Estimated by a model fitted to DFT

compound	symmetry	system	method	remark	result
rutile titanium(IV) oxide	P4$_{2}$/mnm, #136	iron-silicon pair (Fe$_{i}$–Si$_{O}$)	ML-predicted HSE	-	E$_{bind}$ (Si$_{O}^{+}$ + Fe$_{i}^{+}$ -> (Si$_{O}$-Fe$_{i}$)$^{2+}$, energy released on pairing) 0.7 eV
alpha-Al2O3	R-3c	C on Al's site next to interstitial Cu	estimated HSE	-	E$_{bind}$ (C$_{Al}^{+}$ + Cu$_{i}^{3+}$ -> (C$_{Al}$-Cu$_{i}$)$^{4+}$, energy released on pairing) 0.3 eV
4H-carborundum	-	palladium-oxygen pair (PdSi–OC)	ML-estimated HSE	-	E$_{bind}$ (O$_{C}^{+}$ + Pd$_{Si}^{-}$ -> (O$_{C}$-Pd$_{Si}$)$^{0}$, energy released on pairing) 3.1 eV
wurtzite gallium mononitride	-	vacancy-hafnium pair (VGa–HfGa)	surrogate HSE	shallow levels aren't counted	trap level E$_{t}$ − E$_{v}$ (0/−) 1.38 eV
c-diindium trioxide	-	hafnium-gallium pair (HfIn–GaO)	ML-predicted HSE	-	E$_{bind}$ (Ga$_{O}^{5+}$ + Hf$_{In}^{+}$ -> (Ga$_{O}$-Hf$_{In}$)$^{6+}$, energy released on pairing) -1.52 eV
rock-salt magnesium monoxide	-	chlorine-aluminum pair (Cl$_{i}$–Al$_{Mg}$)	ML-estimated HSE	-	E$_{bind}$ (Al$_{Mg}^{+}$ + Cl$_{i}^{+}$ -> (Al$_{Mg}$-Cl$_{i}$)$^{2+}$, energy released on pairing) -0.23 eV
2H-moly disulfide	-	potassium-fluorine pair (K$_{i}$–F$_{S}$)	ML-HSE	-	E$_{bind}$ (F$_{S}^{+}$ + K$_{i}^{+}$ -> (F$_{S}$-K$_{i}$)$^{2+}$, energy released on pairing) -0.26 eV
wurtzite zinc monoxide	P6$_{3}$mc, #186	lithium-chlorine pair (Li$_{i}$–Cl$_{O}$)	ML-estimated HSE	-	E$_{bind}$ (neutral defects, energy released on pairing) -0.43 eV
low quartz (silicon(IV) oxide)	-	sulfur-fluorine pair (SO–FO)	surrogate HSE	-	E$_{bind}$ (Fermi energy at the valence band edge, energy released on pairing) -0.52 eV
monoclinic HfO2	P21/c	vacancy of O next to interstitial Ni	ML-estimated HSE	shallow levels aren't counted	trap level E$_{t}$ − E$_{v}$ (2+/+) 3.78 eV
ZrSiO4	I41/amd	Br migration by the interstitial mechanism, zircon-type, charge -1	ML-predicted r²SCAN	-	migration barrier 0.15 eV
rutile SnO2	P42/mnm	Nb on Sn's site next to W on Sn's site	estimated HSE	-	E$_{bind}$ (neutral defects, energy released on pairing) 0.22 eV
zinc-blende ZnTe	-	diffusion of interstitial phosphorus, q=0	estimated HSE	-	migration barrier 0.68 eV
tetragonal strontium titanium trioxide	I4/mcm, #140	indium-arsenic pair (InSr–AsO)	ML-HSE	-	E$_{bind}$ (As$_{O}^{3+}$ + In$_{Sr}^{+}$ -> (As$_{O}$-In$_{Sr}$)$^{4+}$, energy released on pairing) 0.57 eV
zircon-type hafnium(IV) silicate	-	diffusion of interstitial iodine, q=+3	surrogate r²SCAN	-	migration barrier 1.28 eV
hexagonal lanthanum sesquioxide	-	nitrogen-gallium pair (N$_{i}$–Ga$_{O}$)	ML-predicted HSE	-	E$_{bind}$ (Ga$_{O}^{-}$ + N$_{i}^{-}$ -> (Ga$_{O}$-N$_{i}$)$^{2-}$, energy released on pairing) 0.61 eV
ordered Hf$_{0.5}$Zr$_{0.5}$O$_{2}$	Pc, #7	cobalt-gallium pair (Co$_{i}$–Ga$_{Hf}$), ordered alloy	estimated HSE	shallow levels aren't counted	trap level E$_{t}$ − E$_{v}$ (0/−) 4.35 eV
BN	F-43m	Br on N's site next to interstitial K	surrogate HSE	shallow levels aren't counted	trap depth E$_{c}$ − E$_{t}$ (+/−) 0.11 eV
cubic scandium sesquioxide	Ia$\bar{3}$, #206	magnesium-carbon pair (MgSc–CSc)	ML-predicted HSE	shallow levels aren't counted	trap level E$_{t}$ − E$_{v}$ (+/0) 1.03 eV
zinc-blende indium monophosphide	F$\bar{4}$3m, #216	lithium-arsenic pair (LiIn–AsIn)	surrogate HSE	shallow levels aren't counted	trap level E$_{t}$ − E$_{v}$ (0/−) 1.15 eV
rhombohedral perovskite lanthanum aluminium oxide	-	nickel-boron pair (NiLa–BLa)	estimated HSE	shallow levels aren't counted	trap level E$_{t}$ − E$_{v}$ (0/−) 1 eV
beta-Si3N4	P63/m	Al on Si's site next to Fe on Si's site	estimated HSE	-	E$_{bind}$ (Fermi energy at the conduction band edge, energy released on pairing) -1.16 eV
rutile germanium(IV) oxide	-	diffusion of interstitial molybdenum, q=+2	ML-estimated HSE	-	migration barrier 1.8 eV
monoclinic zirconium(IV) oxide	P2$_{1}$/c, #14	fluorine-vacancy pair (F$_{i}$–V$_{O}$)	surrogate HSE	-	E$_{bind}$ (neutral defects, energy released on pairing) 3.83 eV
wurtzite beryllium monoxide	P6$_{3}$mc, #186	lithium-hafnium pair (LiBe–HfBe)	estimated HSE	-	E$_{bind}$ (Fermi energy at the valence band edge, energy released on pairing) 0.36 eV
sphalerite (zinc monosulfide)	-	sodium-silver pair (Na$_{i}$–Ag$_{Zn}$)	estimated HSE	-	E$_{bind}$ (neutral defects, energy released on pairing) 3.41 eV
bixbyite yttrium sesquioxide	-	diffusion of interstitial platinum, q=+4	surrogate r²SCAN	-	migration barrier 2.02 eV
indium gallium zinc oxide	P2/m, #10	sodium-sodium pair (NaZn–NaZn), ordered alloy	ML-estimated HSE	shallow levels aren't counted	trap level E$_{t}$ − E$_{v}$ (0/−) 0.55 eV
diamond-cubic germanium	-	fluorine-carbon pair (F$_{i}$–C$_{i}$)	estimated HSE	-	E$_{bind}$ (C$_{i}^{+}$ + F$_{i}^{-}$ -> (C$_{i}$-F$_{i}$)$^{0}$, energy released on pairing) 1.26 eV
zinc-blende GaAs	F-43m	Br on As's site next to N on As's site	ML-predicted HSE	shallow levels aren't counted	trap level E$_{t}$ − E$_{v}$ (2+/0) 0.97 eV
diamond cubic Si	Fd-3m	Pt on Si's site next to interstitial vanadium (V, which isn't a vacancy)	estimated HSE	-	E$_{bind}$ (Pt$_{Si}^{0}$ + vanadium$_{i}^{2+}$ -> (Pt$_{Si}$-vanadium$_{i}$)$^{2+}$, energy released on pairing) 0.85 eV
InGaAs2	P-4m2	Cr migration by the interstitial mechanism, ordered zinc-blende, charge 0	ML-estimated HSE	-	migration barrier 0.4 eV